Estimated by a model fitted to DFT

According to estimated DFT-r2SCAN, Hf_i diffusion in Sc2O3 (space group Ia-3) (bixbyite, q = +2) has a migration barrier of 2.24 eV.
According to surrogate DFT-HSE06, a complex of a carbon interstitial and an interstitial chlorine atom in 4H-SiC has a binding energy of the complex (positive if bound) for (C_i-Cl_i)^2+ formed from C_i^+ + Cl_i^+ of 0.8 eV.
According to ML-DFT-HSE06, a complex of chlorine replacing nitrogen and germanium replacing aluminum in AlN has a binding energy of the complex (positive if bound) for (Cl_N-Ge_Al)^+ formed from Cl_N^2+ + Ge_Al^- of 2.28 eV.
According to ML-estimated DFT-HSE06, a complex of yttrium replacing gallium and an interstitial potassium atom in GaN has a binding energy of the complex (positive if bound) for Fermi level at the valence band maximum of 0.11 eV.
At the ML-predicted DFT-r2SCAN level, F migration by the interstitial mechanism in TiSi2 (space group Fddd) (C54) shows a migration barrier of 0.74 eV.
At the ML-DFT-HSE06 level, Lu on Hf's site next to Si on Hf's site in HfO2 (space group Pca21) shows a binding energy of the complex (positive if bound) for (Lu_Hf-Si_Hf)^3- formed from Lu_Hf^- + Si_Hf^2- of -0.1 eV.
According to estimated DFT-HSE06, a complex of silver replacing hafnium and a hafnium vacancy in zircon-type HfSiO4 has a binding energy of the complex (positive if bound) for Fermi level at the conduction band minimum of -2.36 eV.
At the ML-predicted DFT-HSE06 level, a complex of arsenic replacing copper and boron replacing copper in cuprite Cu2O shows a binding energy of the complex (positive if bound) for (As_Cu-B_Cu)^2+ formed from As_Cu^+ + B_Cu^+ of 0.24 eV.